Estimated by a model fitted to DFT

- Pnma Ru2Si(100) on Pm-3m SrTiO3(110): estimated r2SCAN+rVV10 (remark: this method failed a lab check: work of separation) interface separation energy 1.58 J m-2